A fitted model's guesses for materials that may not exist (not calculations):

With ML-r2SCAN meta-GGA, we obtain for phosphorus in aluminum at 450 K a free energy of grain boundary segregation of -0.61 eV.